A fitted model's guesses for known or invented materials (not calculations):

Calculations on Hg3SnTl2I6Br4 (P3m1) with ML-r2SCAN yield an ion-clamped dielectric constant (r²SCAN) of 4.99.
Calculations on In8TaHf8Sb7O48 (P21/m) with ML-HSE06 yield a high-frequency dielectric constant of 4.10.
With ML-r2SCAN, we obtain for TiO(HfO3) (Pc) an ion-clamped dielectric constant (r²SCAN) of 5.59.
Calculations on Ni12Zn7GdO31F (Cm) with ML-r2SCAN+U and HSE06 yield a high-frequency dielectric constant of 6.48.
Calculations on lanthanum platinum oxide (La4PtO7) (C2/m) with ML-r2SCAN and HSE06 yield a high-frequency dielectric constant of 4.65.
With ML-r2SCAN, we obtain for yttrium gallium copper sulfide (Y2Ga2Cu6S9) (Pmc21) an ion-clamped dielectric constant (r²SCAN) of 7.88.
With ML-HSE06, we obtain for TlH2AsO3 (P2221) a high-frequency dielectric constant of 3.16.
Calculations on Al3NbO6 (C2/m) with ML-r2SCAN yield a high-frequency dielectric constant of 4.12.
With ML-HSE06, on the structure from r2SCAN+U, we obtain for uranium tungsten sulfide (UWS6) (I4/m) a high-frequency dielectric constant of 8.3.
Calculations on Be13C5N2 (I-4m2) with ML-r2SCAN yield an ion-clamped dielectric constant (r²SCAN) of 6.29.
With ML-r2SCAN, we obtain for strontium copper oxide (SrCu2O3) (I-42d) a high-frequency dielectric constant of 6.07.
Calculations on Ag18V3Nb2TaS24 (R3m) with ML-HSE06 yield a high-frequency dielectric constant of 4.70.
Calculations on potassium silver phosphide (K2AgP) (Cmcm) with ML-r2SCAN yield an ion-clamped dielectric constant (r²SCAN) of 6.00.
Calculations on lithium thiogallate (Pca21) with ML-r2SCAN yield an ion-clamped dielectric constant (r²SCAN) of 4.50.
Calculations on Ba5Sb3F (I4/mcm) with ML-r2SCAN and r2SCAN+rVV10 yield a high-frequency dielectric constant of 8.6.
Calculations on ZnCaSeS (P3m1) with ML-HSE06, on the structure from r2SCANh yield a high-frequency dielectric constant (HSE06) of 4.99.
With ML-r2SCAN, we obtain for Cs2TcO3F3 (P63mc) an ion-clamped dielectric constant (r²SCAN) of 2.64.
Calculations on AlTlIn2Cu2Ag2Te8 (P21/c) with ML-r2SCAN and r2SCAN+rVV10 yield a high-frequency dielectric constant of 10.8.
Calculations on rubidium potassium beryllium fluoride (Rb3KBe2F8) (P-3m1) with ML-r2SCAN yield a high-frequency dielectric constant of 1.95.
With ML-r2SCAN, we obtain for WMgYAgN4 (Pna21) an ion-clamped dielectric constant (r²SCAN) of 5.93.
With ML-r2SCAN, we obtain for Cs2MgAuAs (P4/nmm) an ion-clamped dielectric constant (r²SCAN) of 7.13.
Calculations on cesium yttrium manganese selenide (CsYMnSe3) (Cmcm) with ML-HSE06 yield a high-frequency dielectric constant of 4.85.
Calculations on NaCaLuBr3F3 (P21) with ML-r2SCAN yield a high-frequency dielectric constant of 2.71.
With ML-HSE06, we obtain for Nb2Sm3C2Cl5O9 (C2/m) a high-frequency dielectric constant of 3.41.